Machine-learning estimates, not calculations

## Hf1 O4 Zr1 in Pc, Ga incorporated on the Hf sublattice complexed with B incorporated on the Hf sublattice, ordered alloy phase
ML-HSE06 results
binding energy ((B(Hf)-Ga(Hf))^{+} from B(Hf)^{+} + Ga(Hf)^{0}, > 0 is attractive): 1.2 eV

## β-Ga2O3, H in an interstitial position complexed with Ta incorporated on the Ga sublattice
ML-estimated HSE06 results
binding energy (n-type limit, EF = Ec, > 0 is attractive): 0.14 eV

## 3C-SiC, Li in an interstitial position complexed with a C-on-Si antisite
ML-HSE06 results
binding energy (neutral pair from neutral constituents, > 0 is attractive): 0.37 eV

## baddeleyite-type HfO2, Y incorporated on the Hf sublattice complexed with Se incorporated on the O sublattice
ML-predicted HSE06 results
binding energy ((Se(O)-Y(Hf))^{-} from Se(O)^{0} + Y(Hf)^{-}, > 0 is attractive): 0.18 eV

## 2H-WSe2 in P63/mmc, interstitial C next to interstitial Cu
ML-estimated HSE06 results
binding energy (EF = Ev + Eg/2, > 0 is attractive): 0.27 eV

## Al1 N1, Zr incorporated on the Al sublattice complexed with C incorporated on the Al sublattice
surrogate HSE06 results
binding energy ((C(Al)-Zr(Al))^{2+} from C(Al)^{+} + Zr(Al)^{+}, > 0 is attractive): 0.08 eV

## alpha-Al2O3 in R-3c, P incorporated on the Al sublattice complexed with Ca incorporated on the Al sublattice
ML-HSE06 results
binding energy ((Ca(Al)-P(Al))^{-} from Ca(Al)^{-} + P(Al)^{0}, > 0 is attractive): 0.36 eV

## InGaZnO4 in P2/m, Fe on Ga's site next to Li on Ga's site, an ordered alloy
estimated HSE06 results
binding energy ((Fe(Ga)-Li(Ga))^{2-} from Fe(Ga)^{0} + Li(Ga)^{2-}, > 0 is attractive): 0.08 eV

## alpha-quartz SiO2 in P3221, N on O's site next to interstitial Cu
ML-predicted HSE06 results
binding energy ((N(O)-Cu(i))^{+} from N(O)^{0} + Cu(i)^{+}, > 0 is attractive): 1.33 eV

## rutile GeO2 in P4_2/mnm, P incorporated on the Ge sublattice complexed with As incorporated on the Ge sublattice
ML-estimated HSE06 results
binding energy (neutral pair from neutral constituents, > 0 is attractive): 1.1 eV

## anatase TiO2 in I4_1/amd, Ti-site vacancy complexed with K incorporated on the Ti sublattice
ML-HSE06 results
binding energy (Fermi level at the host's own trapped hole's level, > 0 is attractive): 0.45 eV

## Ga1 N1, Sn incorporated on the Ga sublattice complexed with Hf incorporated on the Ga sublattice
estimated HSE06 results
binding energy ((Hf(Ga)-Sn(Ga))^{+} from Hf(Ga)^{+} + Sn(Ga)^{+} + e⁻, > 0 is attractive): -0.33 eV

## tetragonal SrTiO3 in I4/mcm, Ti-site vacancy complexed with K incorporated on the Sr sublattice
estimated HSE06 results
binding energy ((K(Sr)-V(Ti))^{-} from K(Sr)^{-} + V(Ti)^{0}, > 0 is attractive): 0.05 eV

## Hf1 O4 Si1 in I4_1/amd, W incorporated on the Hf sublattice complexed with Be incorporated on the Hf sublattice
ML-predicted HSE06 results
binding energy ((Be(Hf)-W(Hf))^{+} from Be(Hf)^{-} + W(Hf)^{2+}, > 0 is attractive): 0.94 eV

## h-BN in P6_3/mmc, Ga incorporated on the B sublattice complexed with Ca incorporated on the B sublattice
ML-estimated HSE06 results
binding energy (EF = Ev + Eg/2, > 0 is attractive): 0.11 eV

## As1 Ga1, Ni in an interstitial position complexed with O incorporated on the As sublattice
ML-predicted HSE06 results
binding energy ((O(As)-Ni(i))^{+} from O(As)^{+} + Ni(i)^{0}, > 0 is attractive): 0.5 eV